C22H28Cl2NiO10 [P-1]
functional: ML-r2SCAN+rVV10
hole mass: 12 m_e

junction between GaSb and In0.4375Ga0.5625As0.75Sb0.25, coherently strained to (001)-oriented In0.6875Al0.3125As
functional: ML-HSE06 with spin–orbit coupling
remark: this method failed a lab check
electron barrier from the first layer into the second: -0.8 eV

PbAu2SrS4(011) [C2221], from the bulk band edges
functional: ML-HSE06
ionization energy: 5.7 eV

Ba2LaCu5S6 [C2/m], (010) surface, from the bulk band edges
functional: ML-HSE06
ionization energy: 4.5 eV

GaN (0001) with a NiSb2 overlayer
functional: ML-r2SCAN
interface energy: 1.6 J/m²

NbAl7RhO13 [P63mc]
functional: ML-r2SCAN
estimated band gap: 0.5 eV

tarbuttite (zinc hydroxyphosphate), temp. 300 K
functional: ML-r2SCAN
isotopically pure lattice thermal conductivity: 3.2 W/(m K)

R-3 Y6WO12(10-11) on P3121 GeO2(10-10)
functional: ML-r2SCAN+rVV10 with HSE06 band edges
valence offset (film less substrate): 1.3 eV